# Values estimated by a neural network for possibly hypothetical materials (not calculations)

ML-hybrid DFT (HSE06) run on cubic TaCdO₃ [I-43d] finished: estimated E_gap = 2.28 eV
ML-r2SCAN+rVV10 run on a-As₃₄S₄₅Te₂₁ (remark: a learned potential made the glass) finished: density (d) = 3.89 g/cc
ML-r2SCAN+rVV10 run on tetragonal Ba₂OTe(001)/tetragonal germanium dioxide (100) interface (remark: this method failed a lab check) finished: work of interfacial separation = 0.43 J m-2
ML-DFT (r2SCAN) run on ErPdSn [Pnma], (100) surface finished: vacuum work function = 2.79 eV
ML-HSE06 + spin-orbit coupling run on Al₀.₉₃₇₅Ga₀.₀₆₂₅As₀.₁₈₇₅Sb₀.₈₁₂₅/HgZnTe (Hg fraction 0.0625) heterostructure, coherently strained to (110)-oriented AlAs₀.₉₉Sb₀.₀₁ (remark: this method failed a lab check) finished: CBO (Hg₀.₀₆₂₅Zn₀.₉₃₇₅Te − Al₀.₉₃₇₅Ga₀.₀₆₂₅As₀.₁₈₇₅Sb₀.₈₁₂₅) = 0.42 eV
ML-hybrid DFT (HSE06) run on orthorhombic Sr₄Sb₆O₁₃ [Amm2] finished: estimated E_gap = 2.96 eV
an ML model of a learned potential run on a-Mg₀.₄₆Ta₀.₂₈Si₀.₂₆OxNy (N/(N+O) = 0.23) finished: mass per unit volume = 4.83 g/cc
ML-r2SCAN+rVV10 with HSE06 band edges run on fluorite-type PtIn₂(111)/cubic copper(I) iodide (111)B interface, fit 3 (remark: this method failed a lab check) finished: Schottky barrier to the conduction band = 1.77 eV